Approximate values from a learned model for real and hypothetical materials.

Calculations on a N atom occupying an As lattice site (NAs) in HgIn4As4Se [R3m, #160] with ML-HSE06 hybrid DFT (remark: further charges may be stable) yield an acceptor level (-/0) above Ev of 0.49 eV.

With ML-r2SCAN+D3, we obtain for amorphous Sb22Ge16Ga10Te52 (remark: a learned potential made the glass) an energy of formation per atom of -0.03 eV/atom.

With ML-r2SCAN meta-GGA, we obtain for a neutral vacant Fe site (VFe) in Hf2NbGa2Fe4Co [P-6m2, #187] (Fe-rich) a defect formation energy of 1.40 eV.

Calculations on oxygen in nickel at 800 K with ML-r2SCAN meta-GGA yield a GB segregation free energy of -1.28 eV.

Calculations on Sc5Si3/Si(110) with ML-r2SCAN with HSE06 band edges (remark: this method failed a lab check) yield an n-type barrier height of 0.26 eV.

With ML-r2SCAN and r2SCAN+rVV10, we obtain for Cd3ZnSe4 [I-42m] a total (electronic + ionic) dielectric constant of 9.9.

With ML-r2SCAN meta-GGA, we obtain for GeTe2 [Pa-3] an enthalpy of formation of 0.08 eV/atom.

With ML-HSE06 hybrid DFT, we obtain for K4BaCa2YTe8 [I-42m, #121] an enthalpy of formation of -1.39 eV/atom.